Estimated by a model fitted to DFT

Crystal, Theory, Remark, Result
Y(0001) on ZrO2-ended BaZrO3(001) (cubic perovskite structure), estimated r2SCAN+rVV10, this method failed a lab check: a work of adhesion's change between two substrates, separation work 1.66 J/m2
P-421m BaTe3(100) on P-43m Cu3TaSe4(110), estimated r2SCAN+rVV10, -, ideal work of separation (W_sep) 0.79 J/m2
marcasite-type nickel diantimonide (101) on a tetragonal rubidium azide (001) substrate, estimated r2SCAN+rVV10, this method failed a lab check: work of separation, ideal work of separation (W_sep) 0.47 J/m2
hexagonal titanium monoselenide (10-10) on an orthorhombic titanium monosilicide (210) substrate, estimated r2SCAN+rVV10, -, ideal work of separation (W_sep) 1.47 J/m2
fluorite thorium dioxide (110) on a cubic potassium hexafluorosilicate (110) substrate, estimated r2SCAN+rVV10, -, ideal work of separation (W_sep) 0.6 J/m2
tantalum pentoxide (110) (B-type pentoxide type)–potassium(110) interface, estimated r2SCAN+rVV10, this method failed a lab check: a work of adhesion's change between two substrates, separation work 1.23 J/m2
palmierite-type barium orthovanadate (0001) on an α-BiNbO4(010) substrate, estimated r2SCAN+rVV10, -, ideal work of separation (W_sep) 0.76 J/m2
cubic niobium carbide (100) on a hexagonal cadmium(10-11) substrate, estimated r2SCAN+rVV10, -, ideal work of separation (W_sep) 1.29 J/m2
Imma BaAg2(011) on Pnma Ca2Si(001), estimated r2SCAN+rVV10, this method failed a lab check: work of separation, ideal work of separation (W_sep) 0.94 J/m2
P-6m2 WC(10-10) on Immm Ti3B4(001), estimated r2SCAN+rVV10, -, ideal work of separation (W_sep) 4.56 J/m2
hexagonal NbAu2(11-20) on a MoSi2-type OsAl2(101) substrate, estimated r2SCAN+rVV10, this method failed a lab check: work of separation, ideal work of separation (W_sep) 3.53 J/m2
zirconia(001) (baddeleyite structure)–cerium(111) interface, estimated r2SCAN+rVV10, this method failed a lab check: a work of adhesion's change between two substrates, separation work 2.1 J/m2
fcc palladium(100) on a rhombohedral Zr3O(10-11) substrate, estimated r2SCAN+rVV10, -, ideal work of separation (W_sep) 4.73 J/m2
Ibam V6Si5(110) on Im-3m V(111), estimated r2SCAN+rVV10, -, ideal work of separation (W_sep) 5.2 J/m2
trigonal nickel ditelluride (0001) on a trigonal AgScSe2(0001) substrate, estimated r2SCAN+rVV10, this method failed a lab check: work of separation, ideal work of separation (W_sep) 0.84 J/m2
WC-type molybdenum phosphide (10-11) on a tetragonal CoGa3(111) substrate, estimated r2SCAN+rVV10, -, ideal work of separation (W_sep) 2.67 J/m2